According to ML-r²SCAN, non-crystalline (ZrO₂)₀.₄₅(BaO)₀.₃(Al₂O₃)₀.₁₃₁(Nb₂O₅)₀.₁₁₉ (remark: a learned potential made the glass) has an ε_s of 16.4.

According to ML-r²SCAN, non-crystalline (Bi₂O₃)₀.₇₁(La₂O₃)₀.₂₉ (remark: a learned potential made the glass) has an ε_s of 22.7.

According to ML-r²SCAN, non-crystalline (SrO)₀.₇₁₈(Nb₂O₅)₀.₂₈₂ (remark: a learned potential made the glass) has an ε_s of 14.8.

At the ML-r²SCAN level, amorphous Al40Zn24Sn22In14 oxide (remark: a learned potential made the glass) shows an ε_s of 12.2.